A fitted model's guesses for real and hypothetical materials (not simulated directly).

InAsSe (space group Cmcm) | ML-r²SCAN+rVV10 | interband ε2 (1 eV) 2.9
BaGeSi3O9 (space group P-6c2), at 300 K | ML-r2SCAN | four phonon percent of heat carrying phonons scattering 7
Pb2ZnV2O8 (space group P21/c) | ML-HSE06 | predicted least direct gap 4.3 eV
Ba3Mg2Ni4Sb6 (space group P21/m) | ML-r2SCAN | interband ε2 (0.75 eV) 25